amorphous As81La19 oxide; ML-r²SCAN (remark: a learned potential made the glass); form. energy -2.1 eV atom⁻¹
rhombohedral Y8PtTe4Se3 (space group No. 166); ML-r2SCAN+rVV10; plasma energy ħω_p 2.2 eV
rhombohedral ordered CuTe0.75Se0.15S0.1 (space group No. 160); ML-r²SCAN; shear modulus 14 GPa
orthorhombic PtGaSn2 (space group No. 63); ML-r²SCAN; shear modulus 26 GPa
a-Si0.42Y0.3Al0.28O0.983N0.484; ML-r²SCAN (remark: a learned potential made the glass); form. energy -2.6 eV atom⁻¹
triclinic CuTa2F12 (space group No. 2); ML-HSE; ε_inf 2.2
orthorhombic Mg3Sc4Se9 (space group No. 31); ML-r2SCAN and r2SCAN+rVV10; ε_inf 6.9
tetragonal Ba4Y6Zn23Rh3 (space group No. 107); ML-r²SCAN; bulk elastic modulus 57 GPa
triclinic ZnIn2TeSe3 (space group No. 1), indium antisite on the zinc site (In_Zn); ML-r2SCAN+rVV10 with HSE06 band edges (remark: further charges may be stable); donor level (1+/0) above E_v 1.7 eV
a-HfSiO4 covered by BiTa, interfacial oxygen 7 nm⁻²; ML-r²SCAN (remark: a learned potential made the glass); work of adhesion W_ad for rigid separation 1.3 J m⁻²
cubic Ca3BiN(110) deposited on monoclinic Ga2O3(100); ML-r2SCAN+rVV10 (remark: this method failed a lab check); work of interfacial separation 0.8 J m⁻²
fergusonite samarium niobate; ML-r2SCAN0; static relative permittivity 18
tetragonal Pt2AuH2 (space group No. 139); ML-GGA-PBEsol; electrical resistivity at 300 K 7 uOhm cm
monoclinic ordered Ca2Si0.6Ge0.4Te2.4Se1.6 (space group No. 13); ML-r²SCAN; hole effective mass 1.0 mₑ
tetragonal TaRuPt2 (space group No. 123); ML-r²SCAN; shear modulus 158 GPa
cubic MgPd(110)/cubic K2O(111); ML-r2SCAN+rVV10 with HSE06 band edges (remark: this method failed a lab check); electron Schottky barrier 2.5 eV